ML-r2SCAN+rVV10 gives glassy Nb-S-Sn (33 at.% S and 9 at.% Sn, balance Nb) (remark: a learned potential made the glass) a Young's modulus of 118 GPa.
ML-r2SCAN with HSE06's shift gives glassy hafnium calcium oxide (Ca/(Hf+Ca) = 0.43) (remark: a learned potential made the glass; this method failed a lab check) an estimated Tauc gap energy ET of 5.54 eV.
ML-DFT (r2SCAN) gives CaMgZn4Ni4Si4 [P3m1] a room-temperature resistivity of 11.3 micro-ohm cm.
ML-PBE0 gives a Nb substitutional on Hf in HfO2 [P21/c] (remark: further charges may be stable) a (0/-) CTL above the VBM of 4.67 eV.
ML-DFT (r2SCAN) predicts that ZrNi2Ge3 (0 0 1) [I4/mmm] has a work function φ of 4.91 eV.
ML-r2SCAN with HSE06 band edges predicts that a C self-interstitial in MgCN2 [I-42d] (remark: further charges may be stable) has a (+/0) CTL above the VBM of 2.18 eV.
ML-hybrid DFT (HSE06) gives Y2Cr3O12 [Fmm2] an estimated E_gap of 3.41 eV.
ML-r2SCAN+rVV10 predicts that an Al(001)/W2B(101) (CuAl2 structure) stack (remark: this method failed a lab check) has an interface separation energy of 4.05 J m⁻².
ML-r2SCAN+U predicts that RbZnSbO4 (01-12) [R-3] has an ionisation energy of 5.72 eV.
ML-r2SCAN+rVV10 gives glassy TaPbSiON (22.4 at.% Ta, 14.2 at.% Pb, 2.8 at.% Si, 30.3 at.% O and 30.3 at.% N) (remark: a learned potential made the glass) a Young's modulus of 87 GPa.
ML-r2SCAN with HSE06 band edges predicts that ScB2/ZnS(001) (remark: this method failed a lab check) has a barrier height ΦBn of 0.96 eV.
ML-DFT (r2SCAN) gives the Re impurity in Cu at T = 850 K a ΔG_seg (bulk → GB) of -0.26 eV.
ML-DFT (r2SCAN) predicts that TmCrOSe2 [C2/m] has a hole effective mass mh* of 0.46 m_0.
ML-DFT (r2SCAN) gives glassy Te-Ga-Zr (32 at.% Ga and 7 at.% Zr, balance Te) (remark: a learned potential made the glass) an εs of 17.3.
an ML model of a dielectric-dependent hybrid+SOC gives the junction between PbHf0.25Ge0.75O3 and CaTiO3, coherently strained to (001)-oriented BiYO3 (remark: this method failed a lab check) a valence-band edge of PbHf0.25Ge0.75O3 above that of CaTiO3 of 0.51 eV.
ML-r2SCAN+rVV10 predicts that Sr3Ca2B2SN2 (1 1 0) [I4/mmm] has a surface energy γ of 0.60 J m⁻².
ML-DFT (r2SCAN) predicts that SiO2 covered by Bi3Sc (remark: a learned potential made the glass; this method failed a lab check) has an EWF of 3.92 eV.
ML-r2SCAN+rVV10 with HSE06 band edges gives NbAs(101) deposited on Au2O3(110) (remark: this method failed a lab check) a barrier height ΦBn of 1.12 eV.
ML-r2SCAN+rVV10 with HSE06 band edges predicts that NiAl(110) on Li3PO4(110) (lithiophosphate structure) has a barrier height ΦBn of 4.49 eV.
ML-r2SCAN+rVV10 gives Y3Mg3TlCr3Cu3Te11 [Cm] a bulk modulus K of 50.0 GPa.
ML-HSE06+SOC predicts that the junction between Al0.8125Ga0.1875N and In0.0625Al0.25Ga0.6875N, coherently strained to (10−10)-oriented GaN (remark: this method failed a lab check) has a valence-band edge of Al0.8125Ga0.1875N above that of In0.0625Al0.25Ga0.6875N of -0.36 eV.
ML-hybrid DFT (HSE06) gives La6MgAl3PSe13 [P3] an estimated E_gap of 2.50 eV.
ML-r2SCAN+rVV10 gives the cubic CuI(100)/MgSe(100) interface (remark: this method failed a lab check) a work of separation per unit area of 0.42 J m⁻².
ML-DFT (r2SCAN) predicts that a dilute Cu dopant in Ir [Fm-3m] has an impurity solution energy relative to its pure element of 0.48 eV.